Approximate values from a learned model for real and hypothetical materials (not calculations).

RhNiLa2 (space group P21/m, no. 11) was studied in ML-r²SCAN, where its ρλ along the worst axis equals 19.5 ×10⁻¹⁶ Ω m².
Within ML-r²SCAN, Fe5V3 (space group Cmmm, no. 65) is found to have a ρλ along the worst axis of 12.1 ×10⁻¹⁶ Ω m².
Au4Pd4Ta (space group I4/mmm, no. 139) was studied in ML-r²SCAN, where its ρλ along the worst axis equals 18.7 ×10⁻¹⁶ Ω m².
In2Mg3CuPt (space group P63/mmc, no. 194) was studied in ML-r²SCAN, where its ρλ along the worst axis equals 17.4 ×10⁻¹⁶ Ω m².
PdMgSi (space group I41md, no. 109) was studied in ML-r²SCAN, where its ρλ along the worst axis equals 20.2 ×10⁻¹⁶ Ω m².
Within ML-r²SCAN, Co6HfSi4 (space group P-6m2, no. 187) is found to have a ρλ along the worst axis of 37.8 ×10⁻¹⁶ Ω m².
Within ML-r²SCAN, Cu4Zn9Sc8Mg3 (space group Fmmm, no. 69) is found to have a ρλ along the worst axis of 28.4 ×10⁻¹⁶ Ω m².
Within ML-r²SCAN, Zn4Si3SbIr8 (space group Cm, no. 8) is found to have a ρλ along the worst axis of 32.2 ×10⁻¹⁶ Ω m².